Output of a DFT surrogate for real and hypothetical materials (not first-principles results)

| Formula | Space group | Method | Predicted band gap [eV] |
|---|---|---|---|
| Cr2RhC | R3m | ML-hybrid DFT (HSE06) | 0.0 |
| LiCuGa$_{2}$Te$_{4}$ | I$\bar{4}$, #82 | ML-HSE06+D3 | 1.8 |
| La3LiFe4O12 | P-4m2 | ML-hybrid DFT (HSE06) | 0.0 |
| NaTi5O10 | P2/m | ML-hybrid DFT (HSE06) | 0.3 |